- Co21Si2C6 (space group Fm-3m): ML-DFT-r2SCAN average linear thermal expansion coefficient at room temperature 10.9 ppm/°C
- ZnGa2Nb4O10 (space group Pnnm): ML-r2SCAN, quasi-harmonic to first order r²SCAN orientation-averaged coefficient of linear thermal expansion at room temperature 5.0 ppm/°C
- C3 Hf2 Zr2 (space group C2/m, #12): ML-r2SCAN, quasi-harmonic to first order r²SCAN orientation-averaged coefficient of linear thermal expansion at room temperature 5.3 ppm/°C
- Si5 Y1 (space group P2/m, #10): ML-DFT-r2SCAN average linear thermal expansion coefficient at room temperature 7.7 ppm/°C
- Ba3SrGe2O8 (space group Amm2): ML-r2SCAN, quasi-harmonic to first order r²SCAN orientation-averaged coefficient of linear thermal expansion at room temperature 13.4 ppm/°C
- B8 Lu4 Ni9 Pt3 (space group P2₁, #4): ML-r2SCAN, quasi-harmonic to first order r²SCAN orientation-averaged coefficient of linear thermal expansion at room temperature 9.2 ppm/°C
- Al1 C1 Ru2 (space group P-62c, #190): ML-r2SCAN, quasi-harmonic to first order r²SCAN orientation-averaged coefficient of linear thermal expansion at room temperature 6.9 ppm/°C
- Ge4 La2 Mg13 Zr2 (space group P4₂/mmc, #131): ML-r2SCAN, quasi-harmonic to first order r²SCAN orientation-averaged coefficient of linear thermal expansion at room temperature 14.8 ppm/°C
- perovskite NdScO₃: ML-r2SCAN, quasi-harmonic to first order r²SCAN orientation-averaged coefficient of linear thermal expansion at room temperature 7.4 ppm/°C
- TiW3N4 (space group C2): ML-r2SCAN, quasi-harmonic to first order r²SCAN orientation-averaged coefficient of linear thermal expansion at room temperature 4.8 ppm/°C
- Co2Ni3Ru4C6 (space group P63/mcm): ML-r2SCAN, quasi-harmonic to first order r²SCAN orientation-averaged coefficient of linear thermal expansion at room temperature 7.5 ppm/°C
- La1 Mo1 Te2 (space group Pnma, #62): ML-r2SCAN, quasi-harmonic to first order r²SCAN orientation-averaged coefficient of linear thermal expansion at room temperature 13.0 ppm/°C